Zr3Mn3Co2Ni (Amm2); ML-r2SCAN; plasma energy 2.37 eV
amorphous Si80Ta12Ga8 oxide; ML-r2SCAN+rVV10 (remark: a learned potential made the glass); per-atom formation energy -2.90 eV atom⁻¹
Os(0001)/rutile-type GeO2(100) interface; ML-r2SCAN+rVV10 (remark: this method failed a lab check); interfacial work of separation 1.43 J/m^2
hexagonal La3CuAu2In3 (No. 189); ML-r2SCAN; plasma energy 2.88 eV
Nb impurity in Pt at T = 550 K; ML-r2SCAN; GB segregation free energy -0.07 eV
Ag(110) [Fm-3m]/WSe2(0001) [P63/mmc], coincidence cell 2; ML-r2SCAN+rVV10 (remark: this method failed a lab check); interfacial work of separation 0.69 J/m^2
rhombohedral NdAgS2 (No. 166); ML-r2SCAN+rVV10; effective mass of a hole (m*_h) 0.77 m_e
amorphous Mg80Si20 oxynitride with 24% N; ML-r2SCAN (remark: a learned potential made the glass); ΔE_form -2.35 eV atom⁻¹